According to ML-r2SCAN meta-GGA, trigonal MoPt₆SiTi₂ (P3̄m1) has an imaginary part of the dielectric constant due to interband transitions at 1 eV of 34.1.
According to ML-r2SCAN meta-GGA, Ta2Zr3Mo (R-3m) has an imaginary part of the dielectric constant due to interband transitions at 1 eV of 43.6.
At the ML-r2SCAN+rVV10 level, monoclinic SrIn₃Bi₂ intermetallic (C2/m) shows an imaginary part of the dielectric constant due to interband transitions at 1 eV of 42.1.
According to ML-r2SCAN meta-GGA, Cu2Ni3Bi3Pd (P4/nmm) has an imaginary part of the dielectric constant due to interband transitions at 1 eV of 37.1.